Approximate values from a learned model for known or invented materials (not simulated directly):

crystal	space group	method	electronic DOS g(E_F) [per eV per atom]
Ca3Cr	I4/mmm, tetragonal	ML-r2SCAN	0.74
Al2GaCo3	P4/mmm, tetragonal	ML-r2SCAN	0.250
Al9Ni3Nb	R32, rhombohedral	ML-r2SCAN	0.217
W4Pt3RuGa3Al	P31m, trigonal	ML-r2SCAN	0.327
Al8La3Li3	Immm, orthorhombic	ML-r2SCAN+rVV10	0.288
V4C5	I4/m, tetragonal	ML-r2SCAN	0.392
TbHoTe8W2	I4/mcm, tetragonal	ML-r2SCAN+rVV10	0.316
Th18SnC17	P-31m	ML-r2SCAN	0.353